Estimates, from a fitted model

Table. ML-estimated thermal conductivity κ [W/m·K].
Ti₃RhSe₆, 1.23
Ga3AsS4, 2.82
K₂ZrTeO₆, 6.4
TlCu₉Se₅, 0.469
LaSbSe₂O₀.₉₆Si₀.₀₄, 1.33
TbTa₇O₁₉, 2.44
RbNi₂S₂, 4.12
La₅H₁₁, 27.4